Estimated by a model fitted to DFT

compound & symmetry & case & theory & binding energy (positive if they attract) (Cl_C(0) + vanadium_C(-1) → Cl_C–vanadium_C(-1)) [eV] \\
\hline
4H-SiC & #186 & complex of a Cl substitutional on C and a vanadium substitutional on C & ML-HSE06 hybrid DFT & 0.84 \\